Estimated by a model fitted to DFT

film of WSi2(110) on Sb(0001) by ML-estimated r2SCAN+rVV10 => ideal work of separation 1.85 J/m^2
film of LaOCl(001) on ZnTe(100) by ML-estimated r2SCAN+rVV10 => ideal work of separation 0.54 J/m^2